Machine-learning estimates, not calculations

## HfO2 in Pca21, diffusing Si interstitials carrying total charge +2, polar orthorhombic
ML-predicted HSE06 results
diffusion barrier: 1.9 eV

## 4H-SiC in P63mc, substitutional Sb on the C site next to one Sb atom in place of a host Si atom
surrogate HSE06 results
binding energy of the complex formed via Sb_C(+1) + Sb_Si(+1) → Sb_C–Sb_Si(+2): -0.84 eV